Output of a DFT surrogate for possibly hypothetical materials:

ML-r2SCAN predicts that the neutral C vacancy (V<sub>C</sub>) in C4 Sc3 Zr1 [Pm-3m] (at the C-rich extreme) has a formation enthalpy of -0.40 eV.

ML-r2SCAN predicts that a neutral N vacancy in LiSi2N3 [Imm2] (N-rich) has a formation enthalpy of 5.07 eV.

ML-r2SCAN predicts that the neutral Ag vacancy (V<sub>Ag</sub>) in Ag2 Ba1 Ge1 S4 [P3<sub>1</sub>21] (at the Ag-rich extreme) has a formation enthalpy of 0.77 eV.

ML-r2SCAN+rVV10 gives a neutral N vacancy in BaBiN [Pbcm] (N-rich) a formation enthalpy of 0.82 eV.

ML-r2SCAN predicts that the neutral Sr vacancy (V<sub>Sr</sub>) in Bi3 N1 Sr5 [P6<sub>3</sub>/mcm] (at the Sr-rich extreme) has a formation enthalpy of 3.09 eV.

ML-r2SCAN+rVV10 predicts that the neutral S vacancy (V<sub>S</sub>) in Ge2 S1 Se1 [R3m] (at the S-rich extreme) has a formation enthalpy of 2.34 eV.

ML-r2SCAN+rVV10 gives the neutral Hg vacancy (V<sub>Hg</sub>) in F6 Ge1 Hg3 O2 [P-3m1] (at the Hg-rich extreme) a formation enthalpy of 4.08 eV.

ML-r2SCAN+rVV10 predicts that the neutral Ag vacancy (V<sub>Ag</sub>) in Ag1 Al1 Te4 Zn2 [I-42m] (at the Ag-rich extreme) has a formation enthalpy of 0.70 eV.

ML-r2SCAN+rVV10 predicts that the neutral Ti vacancy (V<sub>Ti</sub>) in Ti<sub>2</sub>CF<sub>2</sub> MXene (at the Ti-rich extreme) has a formation enthalpy of 4.08 eV.

ML-r2SCAN predicts that a neutral Ta vacancy in TaCo [Pnma] (Ta-rich) has a formation enthalpy of 3.38 eV.

ML-r2SCAN predicts that the neutral Zn vacancy (V<sub>Zn</sub>) in Ca2 Ge4 Y1 Zn4 [Immm] (at the Zn-rich extreme) has a formation enthalpy of 0.37 eV.

ML-r2SCAN predicts that the neutral Al vacancy (V<sub>Al</sub>) in Al1 Bi2 Te1 [Cmcm] (at the Al-rich extreme) has a formation enthalpy of 0.61 eV.